Machine-learning estimates, not calculations

Pt3Sn(111) on CeO2(110) (fluorite structure) / ML-r²SCAN+rVV10 (remark: this method failed a lab check: a work of adhesion's change between two substrates) / reversible work per unit area to separate the interface into two free surfaces 1.11 J/m^2
cubic YbIn(110)/hexagonal Mg(0001) / ML-r²SCAN+rVV10 / work per unit area to separate the interface into two free surfaces 1.46 J/m^2